Estimates, from a fitted model

# ML-estimated band gap [eV]
NaIn0.96Ga0.04S2 2.74
NdV0.6As0.4O4 3.61
Er1.75Nd0.25S3 2.40
KBSe3 2.34
PrP2YO8 7.66
La0.0567Sb0.049Te0.8883Zn1.007 (space group F-43m) 1.71
BaLi2GeO4 5.62
Sr4SnAs3ClO13 4.30
TiH6Br2O10 4.00
BiCdNbO5 3.14
Ag2Bi2Te3S 0.19
MoSe1.96Te0.04 1.45
Y2CoAlO6 (space group R-3) 2.74
Y5Sc3Te9S3 0.78
GeCoAg2S4 1.93
Gd3NbO7 3.96